Surrogate-model predictions

Formula & Space group & Method & Hole eff. mass (c direction) [m_e] \\
\hline
orthorhombic Cs2SiO(P2O7) & #62 & ML-r2SCAN+U & 19.9 \\
SrAl4SnTe3H4 & C2 & ML-r2SCAN & 0.91 \\
tetragonal NaAg2PO4 & #82 & ML-r2SCAN & 5.2 \\
LiSb3O8 & Ibam & ML-r2SCAN & 2.60 \\
orthorhombic Sn4H4Mo2N2O6 & #61 & ML-r2SCAN+rVV10 & 3.3 \\
KGaCl4 & P212121 & ML-r2SCAN+rVV10 & 13.1 \\
orthorhombic Hf2SnO6 & #51 & ML-r2SCAN & 2.67 \\
Na6CuF8 & I4/mmm & ML-r2SCAN & 9.7 \\
monoclinic Cs3Rb2Nb5O15 & #8 & ML-r2SCAN & 6.0 \\
orthorhombic K2Al2O(OH)6 & #41 & ML-r2SCAN & 10.5 \\
Tb3(TeO6)(BO3) & P63 & ML-r2SCAN & 3.8 \\
trigonal BaScO2I & #156 & ML-r2SCAN & 5.4 \\
orthorhombic Bi3MnO6 & #36 & ML-r2SCAN+U & 2.76 \\
trigonal K2Ca2Si2O7 & #162 & ML-r2SCAN & 3.3 \\
K4Te8MoAu3 & P32 & ML-r2SCAN & 1.82 \\
CuNi2V2O8 & P-3 & ML-r2SCAN & 7.1 \\